# ML estimates for real and hypothetical materials

| formula | symmetry | theory | highest phonon frequency [cm-1] |
|---|---|---|---|
| ordered Sr1.5Ca0.5AlInO5 | Ima2, orthorhombic | ML-r2SCAN meta-GGA | 890 |
| Ca3FeCoO6 | R-3c, rhombohedral | ML-r²SCAN+U | 652 |
| CrBi7Se2S8 | R-3m, rhombohedral | ML-r²SCAN+rVV10 | 287 |
| ordered Ta2Al0.5Ga0.5V2Ru8 | P4mm, tetragonal | ML-r2SCAN meta-GGA | 346 |
| LaCuO2 | R-3m, rhombohedral | ML-r2SCAN meta-GGA | 709 |
| InI3 | C2/m, monoclinic | ML-r²SCAN+rVV10 | 174 |
| SbPF10 | P42/mcm, tetragonal | ML-r²SCAN+rVV10 | 982 |
| Cu2LiGaO4 | P-3m1, trigonal | ML-r2SCAN meta-GGA | 700 |
| CsFe(HPO3)2 | P63mc, hexagonal | ML-r²SCAN+U | 2534 |
| CaTe3Au2SeO16 | P1, triclinic | ML-r2SCAN meta-GGA | 885 |
| Ba2ScSbO6 | Fm-3m | ML-r2SCAN meta-GGA | 752 |
| Ba3(BO3)Sb | P63/mmc, hexagonal | ML-r2SCAN meta-GGA | 1246 |
| Cs2PdGa2 | Cmcm, orthorhombic | ML-r²SCAN+rVV10 | 250 |
| Ag2CdCl4 | I-42m, tetragonal | ML-r²SCAN+rVV10 | 269 |
| ordered Ba0.5Sr0.5F2 | P4/mmm, tetragonal | ML-r2SCAN meta-GGA | 369 |
| Bi5As3Se3 | Pmm2, orthorhombic | ML-r2SCAN meta-GGA | 188 |
| Zn2UO5 | C2/c | ML-r2SCAN meta-GGA | 801 |
| GdAlO3 | R-3 | ML-r2SCAN meta-GGA | 739 |
| AgNiPdF6 | C2/c, monoclinic | ML-r2SCAN meta-GGA | 508 |
| La2Mg2In | P4/mbm, tetragonal | ML-r2SCAN meta-GGA | 232 |
| SrS3 | Aea2, orthorhombic | ML-r²SCAN+rVV10 | 499 |
| ordered In0.75Ga0.25I0.75Br2.25 | P21, monoclinic | ML-r²SCAN+rVV10 | 286 |
| TbOsO4 | P21/c, monoclinic | ML-r2SCAN meta-GGA | 798 |
| KF | Fm-3m, cubic | ML-r2SCAN meta-GGA | 309 |
| BaYFe2F5 | Pmma, orthorhombic | ML-r²SCAN+U | 465 |
| K3AuS | R-3, rhombohedral | ML-r²SCAN+rVV10 | 241 |
| SrPdWO6 | P312 | ML-r2SCAN meta-GGA | 757 |
| Cd5O(CrO4)3 | P63/m | ML-r2SCAN meta-GGA | 977 |
| Tl2Se3 | Cmc21, orthorhombic | ML-r²SCAN+rVV10 | 230 |
| CoSbS2I | C2/m, monoclinic | ML-r²SCAN+rVV10 | 336 |
| Y4P2S | R-3m | ML-r²SCAN+rVV10 | 333 |
| Zn2AlNbO6 | C2/c, monoclinic | ML-r2SCAN meta-GGA | 849 |